Estimates, from a fitted model

Each compound, then its ML-estimated Debye temperature [K]
LaRuGe₃: 299
Lu3InO6: 383
Mg₁₇Ga₁₂: 317
Dy₅Rh₂Si₄: 321
La0.05Pr0.95Pd3S4: 279
P4/mcc Ti₄GeNi: 436
SNb₂Sn: 288
CeZr2Ge2N: 358